Surrogate-model predictions

{"compound": "cubic diamond (carbon)", "system": "nearest-neighbor Be_C–Nᵢ pair", "method": "surrogate HSE06 hybrid DFT", "remark": "shallow levels aren't counted", "(+/0) CTL above the VBM [eV]": 1.46}
{"compound": "diamond cubic Si", "space_group": "Fd-3m", "system": "Au on Si's site next to Au on Si's site", "method": "ML-estimated HSE06 hybrid DFT", "remark": "shallow levels aren't counted", "(+/0) CTL above the VBM [eV]": 0.07}
{"compound": "baddeleyite-type hafnium oxide", "system": "nearest-neighbor K_Hf–Lu_Hf pair", "method": "ML-estimated HSE06 hybrid DFT", "remark": "shallow levels aren't counted", "(0/-) CTL above the VBM [eV]": 1.16}
{"compound": "AlN (aluminum nitride)", "system": "nearest-neighbor Fe_Al–Ni_Al pair", "method": "ML-estimated HSE06 hybrid DFT", "remark": "shallow levels aren't counted", "(-/2-) CTL above the VBM [eV]": 3.87}
{"compound": "4H-silicon carbide", "system": "vanadium substitutional on Si paired with a Cu interstitial defect", "method": "ML-estimated HSE06 hybrid DFT", "remark": "shallow levels aren't counted", "(+/0) CTL above the VBM [eV]": 1.38}
{"compound": "MgO (magnesium oxide)", "system": "nearest-neighbor Al_Mg–Nb_Mg pair", "method": "ML-HSE06 hybrid DFT", "remark": "shallow levels aren't counted", "(2+/+) CTL above the VBM [eV]": 4.98}
{"compound": "α-alumina", "system": "nearest-neighbor Sn_Al–Ta_Al pair", "method": "ML-estimated HSE06 hybrid DFT", "remark": "shallow levels aren't counted", "(3+/2+) CTL above the VBM [eV]": 4.16}
{"compound": "bixbyite indium oxide", "system": "nearest-neighbor Be_In–Crᵢ pair", "method": "ML-estimated HSE06 hybrid DFT", "remark": "shallow levels aren't counted", "(3+/2+) CTL above the VBM [eV]": 0.38}
{"compound": "CaF2", "space_group": "Fm-3m", "system": "interstitial Cu next to interstitial Na", "method": "surrogate HSE06 hybrid DFT", "remark": "shallow levels aren't counted", "(2+/0) CTL above the VBM [eV]": 7.21}
{"compound": "baddeleyite (zirconia)", "system": "nearest-neighbor Mg_Zr–Crᵢ pair", "method": "ML-HSE06 hybrid DFT", "remark": "shallow levels aren't counted", "(-/2-) CTL above the VBM [eV]": 4.48}
{"compound": "alpha-quartz silica", "system": "nearest-neighbor C_O–Cd_Si pair", "method": "estimated HSE06 hybrid DFT", "remark": "shallow levels aren't counted", "(+/0) CTL above the VBM [eV]": 3.61}
{"compound": "GaN (gallium nitride)", "system": "nearest-neighbor Fe_Ga–Nb_Ga pair", "method": "estimated HSE06 hybrid DFT", "remark": "shallow levels aren't counted", "(2+/+) CTL above the VBM [eV]": 1.6}
{"compound": "HfZrO₄ (HZO)", "space_group": "Pc", "system": "nearest-neighbor C_O–S_O pair, alloy in an ordered configuration", "method": "ML-estimated HSE06 hybrid DFT", "remark": "shallow levels aren't counted", "(8+/6+) CTL above the VBM [eV]": 1.16}